# Approximate values from a learned model for possibly hypothetical materials (not first-principles results)

ML-r2SCAN+rVV10 run on amorphous Ge19S39Se42 (remark: a learned potential made the glass) finished: mean coordination = 2
ML-r2SCAN with HSE06 band edges run on OsO2 on InP(001) (remark: this method failed a lab check) finished: hole barrier = 0.9 eV